# Output of a DFT surrogate for materials that may not exist

formula & symmetry & theory & remark & result \\
\hline
Sn dissolved in Mo at 850 K & - & ML-r²SCAN & - & ΔG$_{seg}$ at grain boundaries -0.89 eV \\
CdMgS (Cd content 6.25%)/Zn$_{0.4375}$Cd$_{0.3125}$Mg$_{0.25}$S$_{0.125}$Se$_{0.875}$ heterojunction on Zn$_{0.625}$Cd$_{0.375}$Se(001) & - & ML-HSE06 + spin-orbit coupling & this method failed a lab check & valence-band offset (first layer minus the second layer) -1.12 eV \\
K$_2$TeClF$_5$ & No. 14 & ML-r²SCAN & - & predicted E$_{gap}$ 5.13 eV \\
Mg$_3$WO$_6$ & No. 148 & ML-HSE06 & - & predicted E$_{gap}$ 4.77 eV \\